According to ML-r²SCAN, the (0001) surface of rhombohedral YZrCo6 (R3m, no. 160) has a S adsorption energy (r2SCAN) of -3.14 eV.
According to ML-r²SCAN, orthorhombic Sr2HfMgZn6Sn2 (Fmmm, no. 69) has an incompressibility of 58 GPa.
According to ML-r²SCAN, rhombohedral Ti2LiO (R-3m, no. 166) has an incompressibility of 106 GPa.
According to an ML model of the study of adsorption in HSE06+D4 (starting from r2SCAN's structures), the (10-1) surface of La2In3Ge2 (C2/m) has a ΔE_ads(OH) at the HSE06-D4 level of -1.36 eV.
At the ML-r2SCAN+rVV10 level, tetragonal AuIn5Ti8 (P-42m, no. 111) shows a modulus of elasticity in shear of 50 GPa.
According to ML-HSE, the (11-20) surface of hexagonal Rb6HgTe4 (P6_3mc, no. 186) (from the bulk band edges) has a VBM depth below vacuum of 3.35 eV.
At the ML-r2SCAN+rVV10 level, a cubic Ir(111)/hexagonal Zn(0001) stack (remark: this method failed a lab check) shows an ideal work of separation (W_sep) of 3.39 J m⁻².
According to ML-r2SCAN+rVV10, a tetragonal MoO2(100)/B1 MgO(100) stack (remark: this method failed a lab check) has an ideal work of separation (W_sep) of 0.57 J m⁻².
At the ML-r2SCAN+rVV10 level, a-Ga0.48Zn0.47Sn0.05O1.29 (remark: a learned potential made the glass) shows a tensile modulus of 102 GPa.
At the ML-HSE06 + spin-orbit coupling level, the Hg0.25Cd0.5625Mg0.1875Te–Hg0.3125Cd0.625Mg0.0625Se0.0625Te0.9375 heterointerface (substrate: Zn0.25Mg0.75Te(001)) (remark: this method failed a lab check) shows a conduction band step from Hg0.25Cd0.5625Mg0.1875Te to Hg0.3125Cd0.625Mg0.0625Se0.0625Te0.9375 of -0.25 eV.
At the ML-HSE06 + spin-orbit coupling level, Hg0.3125Cd0.6875S/ZnSe on Si(110) (remark: this method failed a lab check) shows a valence band step from ZnSe to Hg0.3125Cd0.6875S of -0.21 eV.
At the ML-G0W0 with spin-orbit coupling level, monoclinic ordered Rb0.5Li0.5ReO4 (C2/m, no. 12) shows a predicted VBM–CBM gap of 7.27 eV.